Neural-network predictions for materials that may not exist (not first-principles results).

[ML-r²SCAN] hexagonal GaS (gallium(II) sulfide) (space group P6₃/mmc, #194): r2SCAN high-frequency relative permittivity = 5.91